Q: What does ML-r2SCAN meta-GGA give for a (001)-oriented CaP₂ surface [P2₁/c, monoclinic] (from the bulk band edges)?
A: The valence band maximum below the vacuum level is 3.83 eV.

Task: estimate the ML-r2SCAN+rVV10 result for lead sulfide (100) covered by silver pertechnetate (001) (remark: this method failed a lab check).
Answer: work of separation 0.58 J m-2

Task: estimate the ML model of a learned potential result for Ge₂₉Si₇Se₆₄ glass.
Answer: ρ 3.93 g/cc

Task: estimate the ML-r2SCAN+rVV10 with HSE06 band edges result for palladium sulfide (001) on ceria(110).
Answer: band offset VBM(film) − VBM(substrate) 1.44 eV